Q: What does ML-r2SCAN give for RhPd₃HfY₂ (space group Pm, monoclinic)?
A: The plasma frequency is 3.4 eV.

Task: estimate the ML-r2SCAN result for Au₈Pt₇Ba₃ (space group P6̄2m, hexagonal).
Answer: plasma frequency 3.2 eV